{"compound": "TiPd4Ag5", "space_group": "P4/mmm", "method": "ML-DFT (r2SCAN)", "absorption of a small sphere in water (700 to 1350 nm) [μm²/μm³]": 4.61}
{"compound": "Ac₅Te₇", "space_group": "P4/mnc", "method": "ML-r²SCAN+rVV10", "elastic constant (C33) [GPa]": 86}